In replacing Te (InTe) in Ag2CdSiTeS3 in Cm was studied in ML-r2SCAN, against HSE06's band edges, where its defect's deepest level, from the nearer band edge equals 0.54 eV.